Surrogate-model predictions

cubic YZn (100)/TiSi2 (010) (Fddd) | surrogate r2SCAN+rVV10 | work of separation per unit area: 2.91 J/m²
cubic Pd3Sn (100)/cubic SrTiO3 (110) | surrogate r2SCAN+rVV10 (remark: this method failed a lab check: work of separation) | work of separation per unit area: 1.15 J/m²
P4/mmm FePt(101) on P42/nmc ZrO2(100) | surrogate r2SCAN+rVV10 (remark: this method failed a lab check: work of separation) | work of separation per unit area: 1.12 J/m²
Ba(110) on LaAlO3(10−10) (rhombohedral perovskite structure) | surrogate r2SCAN+rVV10 (remark: this method failed a lab check: a work of adhesion's change between two substrates) | interface separation energy: 0.93 J/m²
cubic Pd (100)/hexagonal Hf5Ge3 (10-11) | surrogate r2SCAN+rVV10 | work of separation per unit area: 4.71 J/m²
cubic PbTe (100)/cubic RuSi (100) | surrogate r2SCAN+rVV10 | work of separation per unit area: 1.57 J/m²
hexagonal AlTi4N3 (0001)/hexagonal Zr5Si3 (10-10) | surrogate r2SCAN+rVV10 | work of separation per unit area: 4.39 J/m²
hexagonal La (0001)/cubic YRh2 (100) | surrogate r2SCAN+rVV10 | work of separation per unit area: 3.33 J/m²
hexagonal BaNiO3 (11-20)/cubic TbN (100) | surrogate r2SCAN+rVV10 | work of separation per unit area: 2.23 J/m²
N-terminated Ta2N (0001)–Ti (0001) interface | surrogate r2SCAN+rVV10 (remark: this method has passed no lab check, and failed one on pairs that react) | interface separation energy: 5.63 J/m²
orthorhombic ScAlN2 (010) [wurtzite (10-10)]/tetragonal Ca4As2O (001) | surrogate r2SCAN+rVV10 | work of separation per unit area: 1.18 J/m²
I4/mcm Mo2B(001) on Fm-3m TiC(100) | surrogate r2SCAN+rVV10 | work of separation per unit area: 4.11 J/m²
Ta3N5 (110)–NiAl (110) interface | surrogate r2SCAN+rVV10 (remark: this method failed its lab check) | interface separation energy: 1.34 J/m²
Ni2B (101)–Ir (001) interface | surrogate r2SCAN+rVV10 (remark: this method has passed no lab check, and failed one on pairs that react) | interface separation energy: 4.94 J/m²
P63/mmc Tb(10-11) on R-3m Ti5Al2C3(0001) | surrogate r2SCAN+rVV10 | work of separation per unit area: 2.81 J/m²
cubic Ta3Al2C (110)/rhombohedral Mo3Te4 (11-20) | surrogate r2SCAN+rVV10 | work of separation per unit area: 2.31 J/m²
cubic V (100)/orthorhombic InPO4 (011) | surrogate r2SCAN+rVV10 (remark: this method failed a lab check: work of separation) | work of separation per unit area: 2.72 J/m²
P63/mmc Tb(0001) on P4/mmm CoPt(001) | surrogate r2SCAN+rVV10 | work of separation per unit area: 4.85 J/m²
orthorhombic PdSi (011)/cubic ThRh3 (100) | surrogate r2SCAN+rVV10 | work of separation per unit area: 4.73 J/m²
tetragonal MoSi2 (001)/hexagonal TaB2 (10-12) | surrogate r2SCAN+rVV10 | work of separation per unit area: 3.91 J/m²
cubic KCl (100)/cubic Ag2O (100) | surrogate r2SCAN+rVV10 | work of separation per unit area: 0.63 J/m²
tetragonal PbTiO3 (210)/cubic Rb2Te (110) | surrogate r2SCAN+rVV10 | work of separation per unit area: 0.83 J/m²
Fm-3m Cu(100) on I4/mcm W5Si3(100) | surrogate r2SCAN+rVV10 | work of separation per unit area: 2.93 J/m²
cubic Nb3Sn (111)/tetragonal TaO2 (100) | surrogate r2SCAN+rVV10 | work of separation per unit area: 1.92 J/m²